{"formula": "HfRu(110)/CsCl(110) interface", "xc": "ML-r2SCAN+rVV10 with HSE06 band edges", "remark": "this method failed a lab check", "n-type Schottky barrier height [eV]": 1.58}
{"formula": "Pm-3m FeNi3(110) on Pmc21 ScAlN2(010) [wurtzite (10-10)], fit 3", "xc": "ML-r2SCAN+rVV10 with HSE06 band edges", "remark": "this method failed a lab check", "n-type Schottky barrier height [eV]": 2.18}
{"formula": "P-6m2 TaN(11-20) on P-3m1 La2O3(0001)", "xc": "ML-r2SCAN+rVV10 with HSE06 band edges", "remark": "this method failed a lab check", "n-type Schottky barrier height [eV]": 1.33}
{"formula": "MoGe2(101)/Si2N2O(110) interface", "xc": "ML-r2SCAN+rVV10 with HSE06 band edges", "remark": "this method failed a lab check", "n-type Schottky barrier height [eV]": 4.04}
{"formula": "Hf2S(0001)/GdNbO4(010) interface", "xc": "ML-r2SCAN+rVV10 with HSE06 band edges", "remark": "this method failed a lab check; 4f levels left out", "n-type Schottky barrier height [eV]": 0.77}
{"formula": "Fm-3m NbC(100) on I-4 ZnIn2Te4(100)", "xc": "ML-r2SCAN+rVV10 with HSE06 band edges", "remark": "this method failed a lab check", "n-type Schottky barrier height [eV]": 0.64}
{"formula": "Cmcm ScSi(111) on P21/c CaTiSiO5(100)", "xc": "ML-r2SCAN+rVV10 with HSE06 band edges", "remark": "this method failed a lab check", "n-type Schottky barrier height [eV]": 0.38}
{"formula": "Ta2C(01-11)/Rb2PbCl6(100) interface", "xc": "ML-r2SCAN+rVV10 with HSE06 band edges", "remark": "this method failed a lab check", "n-type Schottky barrier height [eV]": 0.30}
{"formula": "CuAl(11-2)/c-BN(110) interface", "xc": "ML-r2SCAN+rVV10 with HSE06 band edges", "remark": "this method failed a lab check", "n-type Schottky barrier height [eV]": 2.57}
{"formula": "ErAs(100)/MgB4(101) interface", "xc": "ML-r2SCAN+rVV10 with HSE06 band edges", "remark": "this method failed a lab check; 4f levels left out", "n-type Schottky barrier height [eV]": 0.89}
{"formula": "P4/mmm FePt(001) on R-3m La2GeI2(0001)", "xc": "ML-r2SCAN+rVV10 with HSE06 band edges", "remark": "this method failed a lab check", "n-type Schottky barrier height [eV]": -0.04}
{"formula": "NbAs(001)/AgCu2PS4(010) interface", "xc": "ML-r2SCAN+rVV10 with HSE06 band edges", "remark": "this method failed a lab check", "n-type Schottky barrier height [eV]": 1.82}